Calculated results with some random noise added

Calculations on W replacing Hf next to the H interstitial (W$_{\mathrm{Hf}}$–H$_{\mathrm{i}}$) in monoclinic hafnium oxide with approximate HSE06 yield a transition level above valence band (0/-1) of 4.74 eV. With approximate HSE06, we obtain for Y replacing Al next to interstitial O (Y$_{\mathrm{Al}}$–O$_{\mathrm{i}}$) in alpha-alumina a transition level above valence band (+1/0) of 1.49 eV. Calculations on Mg replacing In (Mg$_{\mathrm{In}}$) in bixbyite indium oxide [Ia$\bar{3}$] with approximate HSE06 (remark: the host may rearrange around Mg_In(+1)) yield a transition level above valence band (+1/0) of 0.37 eV. With approximate HSE06, we obtain for a vacancy of O next to interstitial H in cubic Y2O3 [Ia-3] (remark: the atom fills the vacancy) a transition level above valence band (+3/+1) of 1.88 eV. With approximate HSE06, we obtain for Mg replacing Ga next to Si replacing As (Mg$_{\mathrm{Ga}}$–Si$_{\mathrm{As}}$) in zinc-blende gallium arsenide a transition level above valence band (-1/-2) of 1.29 eV. With approximate HSE06, we obtain for Sc replacing Al next to interstitial N (Sc$_{\mathrm{Al}}$–N$_{\mathrm{i}}$) in wurtzite aluminum nitride a transition level above valence band (+1/0) of 1.52 eV. Calculations on N on O's site next to Si on Hf's site in HfSiO4 [I41/amd] with approximate HSE06 yield a transition level above valence band (+1/0) of 2.55 eV. With approximate HSE06, we obtain for C replacing O next to Ga replacing Zr (C$_{\mathrm{O}}$–Ga$_{\mathrm{Zr}}$) in monoclinic zirconia a transition level above valence band (+2/+1) of 2.93 eV. With approximate HSE06, we obtain for P replacing N next to a Ga vacancy (P$_{\mathrm{N}}$–V$_{\mathrm{Ga}}$) in wurtzite gallium nitride (remark: P_N–v_Ga can rearrange into a lower defect) a transition level above valence band (-1/-2) of 2.08 eV. Calculations on C replacing O next to the H interstitial (C$_{\mathrm{O}}$–H$_{\mathrm{i}}$) in beta-gallium oxide with approximate HSE06 yield a transition level above valence band (+3/+1) of 2.27 eV. Calculations on an O vacancy next to a Si vacancy (V$_{\mathrm{O}}$–V$_{\mathrm{Si}}$) in alpha-quartz silica with approximate HSE06 (remark: a lower state of v_O–v_Si(+2) may be missing; v_O–v_Si(+2) may not be converged) yield a transition level above valence band (+2/0) of 2.17 eV. Calculations on F replacing O next to Ga replacing Hf (F$_{\mathrm{O}}$–Ga$_{\mathrm{Hf}}$) in ordered Hf$_{0.5}$Zr$_{0.5}$O$_2$ [Pc] (an ordered alloy) with approximate HSE06 yield a transition level above valence band (+1/0) of -0.07 eV.